Machine-learning estimates, not calculations

## monoclinic HfO2, vanadium interstitial defect neighboring hafnium-site indium
ML-estimated HSE06 results
remark: shallow levels aren't counted
transition level above valence band (+1/0): 3.56 eV